According to ML-r²SCAN+rVV10, Li4Sc2Mo2S6O5 in P321, no. 150 has an electron effective mass m* of 1.09 m0.
According to ML-r²SCAN+rVV10 with HSE06 band edges, an aluminum dopant on a zinc site in cadmium zinc selenide Cd2ZnSe3 in Imm2, no. 44 (remark: further charges may be stable) has a (+1/0) donor level above the valence band of 1.69 eV.
At the ML-RPBE level, a (100) slab of hafnium gallium carbide Hf3GaC in Pm-3m, no. 221 shows an energy of hydrogen adsorption with the revised Perdew–Burke–Ernzerhof (RPBE) functional of -0.66 eV.
According to ML-HSE06 + spin-orbit coupling, an In0.0625Al0.4375Ga0.5N/InGaN (In fraction 0.125) heterostructure on a (0001) AlN substrate (remark: this method failed a lab check) has a conduction band offset ΔE_c (positive if lower in the first layer) of -0.67 eV.
According to ML-r²SCAN, the (110) surface of Hg3ZnTe4 in P-43m has a WF of 4.89 eV.
According to ML-r²SCAN, Ba4RuRe2O12 in R-3m (remark: without LO-TO splitting) has an ω_max(Γ) of 822 cm⁻¹.
At the ML-r²SCAN+U level, the beryllium cobalt oxide BeCo2O4 in P2_1/c, no. 14 shows a rigidity modulus of 132 GPa.
At the ML-r²SCAN level, amorphous Ga-Y-Sc-O (cation ratio Ga:Y:Sc = 81:10:9) (remark: a learned potential made the glass) shows an estimated electronic band gap taking tail states into account of 3.38 eV.
According to ML-HSE, the Ca-Rh compound Ca12Rh5 in R-3c, no. 167 has an estimated bandgap of 0.00 eV.
According to ML-r²SCAN+rVV10, amorphous InSiGaOx (In:Si:Ga = 67:21:12) (remark: a learned potential made the glass) has a mass density (ρ) of 5.77 g/cm³.
At the ML-r²SCAN+rVV10 level, C17H13IS2Se in P-1 shows an electron effective mass m* of 4.5 m0.
According to ML-r²SCAN+rVV10, a neutral silver-site vacancy in AgInTeS in Cc, no. 9 (Ag-rich growth conditions) has an energy of formation of 0.63 eV.